Estimates from a network trained on simulations for real and hypothetical materials.

According to ML-DFT-r2SCAN, F12 Li1 Zn2 [Pbam] (remark: without LO-TO splitting) has a top zone-centre optical mode of 756 cm^-1.
According to ML-DFT-r2SCAN, CaNbF7 [P21/m] (remark: without LO-TO splitting) has a top zone-centre optical mode of 674 cm^-1.